Surrogate-model predictions for materials that may not exist

cubic ZrSi12 (Fm-3m, cubic) by ML-r2SCAN -> α_V/3 at 300 K 4.2 ×10⁻⁶ K⁻¹